At the ML-r²SCAN level, BaBiSi$_{5}$O$_{2}$N$_{7}$ (space group P1) shows a highest phonon frequency of 1179 cm-1.
According to ML-r²SCAN, Mg3As2O8 (space group P-3c1) has a highest phonon frequency of 939 cm-1.
According to ML-r²SCAN, MnRhPd$_{2}$ (space group P4/mmm) has a highest phonon frequency of 235 cm-1.
According to ML-r²SCAN, Sc$_{4}$MgS$_{7}$ (space group Cm) has a highest phonon frequency of 414 cm-1.
According to ML-r2SCAN+rVV10, SnGeTe3 (space group R-3) has a highest phonon frequency of 273 cm-1.
According to ML-r2SCAN+rVV10, C$_{6}$H$_{18}$CaN$_{2}$O$_{7}$ (space group C2/c) has a highest phonon frequency of 3581 cm-1.
At the ML-r²SCAN level, Al3BiO6 (space group Cm, #8) shows a highest phonon frequency of 906 cm-1.
At the ML-r2SCAN+rVV10 level, RbPaSe$_{2}$S (space group P4/mmm) shows a highest phonon frequency of 400 cm-1.